| compound | space group | system | method | ionization potential [eV] |
|---|---|---|---|---|
| Cu(NO3)2 | Cmc21 | (010) surface plane | ML-r2SCAN+U+rVV10 | 7.91 |
| CdSn2O3 | Pnma | (102) surface plane | ML-r²SCAN | 4.79 |
| Ag2SiS3 | Cmc21 | (100) surface | ML-r²SCAN | 5.94 |
| Sr3Au2(PO4)4 | P21/c | (010) surface plane | ML-r²SCAN | 6.53 |